Rough figures, taken from calculations and perturbed at random.

This section concerns the Ge/ZnS1−xTex (x = 0.5) interface, (110) orientation, at the in-plane lattice constant of Ge (remark: this method failed a lab check: barrier for electrons), whose electron barrier from the first layer into the second layer in approximate HSE06 + SOC is about 0.40 eV.
The table lists the approximate DFT-r2SCAN energy barrier for migration within the (0 0 1) plane for hydrogen interstitial migration in bulk 2H-WS2 (+1 charge state) as 0.3 eV.
Note that the approximate DFT-r2SCAN partitioning energy (bulk In0.5Ga0.5As minus bulk InP) for Fe substituting for Ga or In at the In0.5Ga0.5As/InP(001) interface (1.43×10¹⁴ cm⁻²) is about 0.07 eV.
[approximate r2SCAN (Ansatz, unrelaxed)] The dopant segregation energy referenced to the bulk for the phosphorus impurity occupying silicon site 1 in plane 1, surrounded by 4 Si, at an amorphous Ti0.33Si0.67 contact on silicon (sample 3) is about -0.7 eV.
Within approximate DFT-r2SCAN, the (0/+2) defect level above the top of the valence band for a defect pair of a nitrogen-on-oxygen substitution and the lithium interstitial in monoclinic HfO2 comes to about 0.47 eV.
Entry for a vacancy of P next to interstitial H in zinc-blende GaP (F-43m) (remark: v_P–H_i can rearrange into a lower defect; v_P can rearrange into a lower defect): approximate DFT-HSE06 E_b (energy released on pairing) for V_P′ + H_i• → (V_P–H_i)× = 2.0 eV.
